Output of a DFT surrogate for materials that may not exist (not calculations).

[ML-r²SCAN] TiSiAs (P4/nmm): bulk resistivity at room temperature = 20 μΩ·cm
[ML-r²SCAN] BaCoInGe2 (I4mm), (100) surface: E_vac − EF = 3.5 eV
[ML-HSE06 + spin-orbit coupling] Al0.6875Ga0.3125As/GaAs0.625P0.375 interface, strained to GaAs (001) (remark: this method failed a lab check): valence band lineup (first layer measured from the second layer) = -0.3 eV
[ML-HSE06 + spin-orbit coupling] CdS/Cd0.125Mg0.875S interface, strained to MgS0.75Te0.25 (001) (remark: this method failed a lab check): conduction band lineup (second layer measured from the first layer) = 1.2 eV
[ML-r²SCAN] ZrOs on 3C-SiC(001): areal energy density of the interface = 1.6 J/m²
[ML-r²SCAN] Cs3YF6 (Fm-3m): predicted VBM–CBM gap = 6.7 eV
[ML-r2SCAN+rVV10] I4/mmm Ba2SnO4(001) on P-4m2 CdZnTe2(112) [zincblende (110)] (remark: this method failed a lab check): interface separation energy = 0.4 J/m²
[ML-r²SCAN] Cd1 Cu4 Ho1(110) (#216): surface energy σ = 1.6 J/m²
[ML-r2SCAN+rVV10] Fd-3m CoCr2O4(100) on a F-43m GaP(100) substrate (remark: this method failed a lab check): interface separation energy = 2.3 J/m²
[ML-r2SCAN+U on a learned potential's paths] Ca2TcO4 (I41/acd), O migration by the interstitial mechanism, path: the easiest: migration energy = 0.9 eV
[ML-r²SCAN] Ag25 Mg5 Y2 (#51): formation enthalpy = -0.1 eV atom⁻¹
[an ML model of a dielectric-dependent hybrid + spin-orbit coupling] BaZrO3/SrZr0.25Sn0.75O3 on PbZr0.25Sn0.75O3(001) (remark: this method failed a lab check): conduction band lineup (second layer measured from the first layer) = -0.3 eV
[ML-r2SCAN+rVV10] CsKGeS3 (C2/m): me* = 1.2 m_e
[ML-r²SCAN] film of crystalline Ti on a-ZrO2, with 2 interfacial O atoms per nm² (remark: a learned potential made the glass): unrelaxed interfacial separation energy per unit area = 5.0 J/m²
[ML-r²SCAN] film of largely disordered Mo3V on a-ZrO2, with 7 interfacial O atoms per nm² (remark: a learned potential made the glass; this method failed a lab check): effective work function = 4.3 eV
[ML-HSE06] amorphous silicon aluminum oxynitride (Al/(Si+Al) = 0.25, N/(N+O) = 0.19) (remark: a learned potential made the glass): predicted bandgap with tail states = 5.0 eV